| compound | space group | case | method | remark | result |
|---|---|---|---|---|---|
| cubic GeTe (100) on orthorhombic Si₂CN₄ (100) | - | - | ML-r²SCAN+rVV10 | this method failed a lab check | work of separation 0.69 J/m² |
| PtGa₁₂ZnAlZr₄K | #25 | - | ML-r²SCAN+rVV10 | - | bulk modulus 87 GPa |
| In | Fm-3m | dilute Al solute | ML-DFT-r2SCAN | - | heat of solution from its element 0.51 eV |
| monolayer SnO on Cu(110) | - | - | ML-r²SCAN+rVV10 | - | unrelaxed work of separation 1.23 J/m² |
| amorphous Sr–S (17 at.% Sr and 83 at.% S) | - | - | ML-r²SCAN+rVV10 | a learned potential made the glass | formation energy -0.50 eV/atom |
| Pb₂Ru₃Pd₂TcCa₂ | #189 | - | ML-DFT-r2SCAN | - | bulk modulus 112 GPa |
| ordered Sr₃BiAs₀.₅P₀.₅ | #14 | missing Sr atom (v(Sr)), in the growth that favours it most | ML-r²SCAN+rVV10 with HSE06 band edges | further charges may be stable | formation energy with Fermi level in mid gap 2.45 eV |
| La (111) in contact with NbC (001) (rock salt structure) | - | - | ML-r²SCAN+rVV10 | this method failed a lab check | work of separation 2.40 J/m² |
| LiBa8Mg2MnMo4O24 | I4/mmm | - | ML-r²SCAN+U | - | shear modulus 71 GPa |
| amorphous As–Sb–Se (16 at.% As, 28 at.% Sb and 56 at.% Se) | - | - | ML-r²SCAN+rVV10 | a learned potential made the glass | Young's modulus 18.2 GPa |
| Ru₂TaGd(101) surface | #123 | - | ML-RPBE | - | adsorption energy of CO by RPBE -2.09 eV |
| ordered Sr₀.₅Ba₀.₅AuAs | #189 | - | ML-r²SCAN+rVV10 | - | predicted band gap 0.00 eV |
| amorphous Ge–As (69 at.% Ge and 31 at.% As) | - | - | ML-r²SCAN+rVV10 | a learned potential made the glass | formation energy 0.13 eV/atom |
| LuTe | #225 | - | ML-DFT-r2SCAN | - | formation energy -1.22 eV/atom |
| C₉H₁₃NO₃ | #2 | - | ML-r²SCAN+rVV10 | - | formation energy -0.32 eV/atom |
| junction between β-Al₀.₂₅In₀.₂₅Ga₁.₅O₃ and β-Al₀.₇₅In₀.₅Ga₀.₇₅O₃, strained to β-Al₀.₂₅Ga₁.₇₅O₃ (2̄01) | - | - | an ML model of a dielectric-dependent hybrid+SOC | this method failed a lab check | hole barrier from the first layer into the second -0.18 eV |
| Cu₃Au (111) in contact with B-terminated ScB₂ (112̄1) (aluminium diboride structure) | - | - | ML-r²SCAN+rVV10 | this method failed a lab check | work of separation 3.27 J/m² |
| ErSeF | P4/nmm | (101) surface, from the bulk band edges | ML-DFT-HSE06 | 4f levels left out | ionization potential 6.38 eV |
| Pd₄ScMgLi₂ | #155 | - | ML-DFT-PBEsol | - | shear modulus 31.5 GPa |
| amorphous Sn-In-Ga-O (cation ratio Sn:In:Ga = 63:26:11) | - | - | ML-r²SCAN+rVV10 | a learned potential made the glass | Young's modulus 124 GPa |
| GaReGe | #129 | temperature: 300 | ML-r²SCAN+rVV10 | - | mean lattice thermal conductivity with one isotope of each element at 300 K by the Boltzmann equation in r2SCAN 13.5 W/(m K) |
| Gd8TiWO14 | Pnna | - | ML-DFT-HSE06 | - | electronic permittivity 4.79 |
| TcCaO₃ | #2 | - | ML-DFT-HSE06 | - | electronic permittivity 5.59 |
| Ca₂N/monolayer PdS₂ junction | - | - | ML-r²SCAN+rVV10 with HSE06 band edges | this method failed a lab check | electron barrier 0.69 eV |
| V₄CuAg₂O₁₂ | #15 | - | ML-DFT-r2SCAN | - | hole mass 8.0 m_e |
| La₃Zr gate electrode on HfO₂, with 2 O/nm² at the interface | - | - | ML-DFT-r2SCAN | a learned potential made the glass; this method failed a lab check | effective work function 3.30 eV |
| Te₁₃Mo₃Ru₃Pt₁₃ | #150 | - | ML-r²SCAN+rVV10 | - | shear modulus 36.5 GPa |
| CdIn4Sb4Se | R3m | Cd and In on each other's sites, charge: 0 | ML-r²SCAN+rVV10 | - | energy to exchange two nearby atoms 0.15 eV |
| PdIrTeO6 | P-31c | Ir and Te on each other's sites, charge: 0 | ML-DFT-r2SCAN | - | energy to exchange two nearby atoms 0.70 eV |
| amorphous Si-B-O-N (cation ratio Si:B = 83:17, N/(N+O) = 0.11) | - | - | ML-r²SCAN+rVV10 | a learned potential made the glass | Young's modulus 70 GPa |
| PtFe₆O₈(111) surface | #225 | - | ML-r²SCAN+U | - | surface energy 1.11 J/m2 |
| CuAu (101) in contact with IrSi (011) (MnP structure) | - | - | ML-r²SCAN+rVV10 | this method failed a lab check | work of separation 2.64 J/m² |